Crystal; Symmetry; Case; Method; Remark; Result
Nd4TaN5; C2/m; -; ML-r²SCAN; -; bulk elastic modulus 170 GPa
LiInTe2; I4/mcm; neutral vacancy on the Te sublattice, Te-rich; ML-r2SCAN+rVV10; -; formation energy 1.89 eV
Cu3Au (111) on a baddeleyite-type HfO2 (111) substrate; -; -; ML-r2SCAN+rVV10 with HSE06 band edges; -; barrier height Φ_Bn 1.92 eV
Sc2Cr4Co3N3; C2/m; -; ML-r²SCAN; -; E_f -0.62 eV/atom
1L-Bi2Se3/ZrC (100) interface; -; -; ML-r2SCAN+rVV10 with HSE06 band edges; this method failed a lab check; barrier height Φ_Bn -0.85 eV
BaTiO3 (100) (P4mm) grown on Rb2S (110) (Fm-3m); -; -; ML-r2SCAN+rVV10 with HSE06 band edges; -; valence-band edge of BaTiO3 above that of Rb2S -1.64 eV
NaSnGaTe3; P3m1; -; ML-HSE; -; E_f -0.52 eV/atom
CuZn2AlS4; I-42m; Dy replacing Cu, in the growth that favours it most; ML-r2SCAN with HSE06 band edges; further charges may be stable; energy of defect formation with the Fermi level at the gap centre 3.08 eV